| crystal | space group | method | Drude plasma frequency [eV] |
|---|---|---|---|
| Ba3Sr7Ga4 | C2/m | ML-DFT (r2SCAN) | 1.25 |